- monoclinic YAu₃S₃ in P2/c, no. 13, S_Y defect: ML-r²SCAN with HSE06 band edges (remark: further charges may be stable) E(1-/0) - E_VBM 0.5 eV
- tetragonal Cu₂FeSiS₄ in I4̄2m, no. 121, Fe_Cu defect: ML-DFT-HSE06 (remark: further charges may be stable) E(1-/0) - E_VBM 2.4 eV
- orthorhombic LaAcN₂ in Pmn2₁, no. 31, V_La defect: ML-DFT-HSE06 (remark: further charges may be stable) E(1-/0) - E_VBM 0.6 eV
- CrSiTeO8 in C2221, Sn on Te's site: ML-r²SCAN with HSE06 band edges (remark: further charges may be stable) E(1-/0) - E_VBM 1.6 eV
- BeSnP2 in I-42d, Se on P's site: ML-DFT-HSE06 (remark: further charges may be stable) E(1-/0) - E_VBM 1.6 eV
- orthorhombic RbAgO₄ in P2₁2₁2₁, no. 19, C_O defect: ML-DD-RSH-CAM (remark: further charges may be stable) E(1-/0) - E_VBM 3.8 eV
- tetragonal ScAlCTe in P4₁, no. 76, N_C defect: ML-DFT-HSE06 (remark: further charges may be stable) E(1-/0) - E_VBM 1.6 eV
- monoclinic CaLaAgTe₃ in P2₁/m, no. 11, Ca_La defect: ML-DFT-HSE06 (remark: further charges may be stable) E(1-/0) - E_VBM 0.0 eV
- monoclinic Ge(SO₃)₂ in P2₁/c, no. 14, Cr_Ge defect: ML-r²SCAN with HSE06 band edges (remark: further charges may be stable) E(1-/0) - E_VBM 2.9 eV
- Ga4O5 in R-3m, O vacancy: ML-r²SCAN with HSE06 band edges (remark: further charges may be stable) E(1-/0) - E_VBM 2.9 eV
- Li2In2Te3S in C2, C on S's site: ML-DFT-HSE06 (remark: further charges may be stable) E(1-/0) - E_VBM 1.1 eV
- Ca3Al2Si3O12 in Ia-3d, O vacancy: ML-DD-RSH-CAM (remark: further charges may be stable) E(1-/0) - E_VBM 8.4 eV